Crystal & Space group & System & Method & Isotopically pure lattice thermal conductivity [W/(m K)] \\
\hline
Ba2US6 & P-6m2 & at a temperature of 300 K & ML-r2SCAN+rVV10 & 1.50 \\